Rough figures, taken from calculations and perturbed at random.

Within the approximate HSE06 approximation, the pair binding energy (neutral defects, positive if bound) for the C(Si)–V(Si) complex in 4H-carborundum (No. 186) (remark: C_Si–v_Si can rearrange into a lower defect; v_Si can rearrange into a lower defect) takes the value 0.7 eV.
If approximate HSE06 is used for the V(Si)–V(Si) complex in zinc blende SiGe (No. 216, compositionally ordered alloy) (remark: v_Si–v_Si(0) can rearrange into a lower defect; v_Si–v_Si can rearrange into a lower defect), the resulting pair binding energy (neutral defects, positive if bound) is about 0.91 eV.
The approximate HSE06 data give the pair binding energy (neutral defects, positive if bound) for La on Hf's site next to Zr on Hf's site in monoclinic HfO2 (P21/c) as about 0.18 eV.
The value we adopt for the approximate HSE06 pair binding energy (neutral defects, positive if bound) of the Y(Hf)–V(O) complex in monoclinic hafnium(IV) oxide is about 4.13 eV.
The pair binding energy (neutral defects, positive if bound) for the Sr(Zr)–V(O) complex in monoclinic zirconium(IV) oxide (remark: the host may rearrange around Sr_Zr(0)), according to approximate HSE06, is 7.33 eV.
With approximate HSE06, the pair binding energy (neutral defects, positive if bound) for the Al(Si)–Fᵢ complex in elemental silicon-I is about 2.1 eV.
With exchange and correlation described by approximate HSE06, the pair binding energy (neutral defects, positive if bound) for Na on Cu's site next to a vacancy of O in Cu2O (Pn-3m) is -0.04 eV.
Approximate HSE06 predicts the pair binding energy (neutral defects, positive if bound) for the Cl(Se)–V(W) complex in 2H-tungsten(IV) selenide to be 2.32 eV.
If you need the pair binding energy (neutral defects, positive if bound) for the N(O)–Sr(Hf) complex in monoclinic hafnium zirconate (No. 7, compositionally ordered alloy), approximate HSE06 gives 2.23 eV.
With the approximate HSE06 functional, the pair binding energy (neutral defects, positive if bound) for a vacancy of C next to a vacancy of Si in 3C-SiC (F-43m) (remark: v_Si can rearrange into a lower defect) works out to 4.50 eV.
What does approximate HSE06 give for the pair binding energy (neutral defects, positive if bound) of F on S's site next to Re on Mo's site in 2H-MoS2 (P63/mmc) (remark: the donor level of Re_Mo is probably too deep)? about 1.11 eV.
Result for the N(O)–W(Hf) complex in monoclinic hafnium zirconate (No. 7, compositionally ordered alloy) (remark: a level of N_O–W_Hf may be missing), approximate HSE06 level, pair binding energy (neutral defects, positive if bound): about 2.3 eV.
